Estimates from a network trained on simulations for possibly hypothetical materials (not first-principles results)

Calculations on Bi (0001) bonded to BeAl₂O₄ (100) with ML-r2SCAN+rVV10 (remark: this method failed a lab check) yield a work of adhesion (capped at twice the metal surface energy) of 0.53 J/m².
With ML-PBEsol+U, we obtain for Nb3MoO6 (R3) a maximum piezoelectric energy-harvesting figure of merit (FOM) of 2.33 GPa.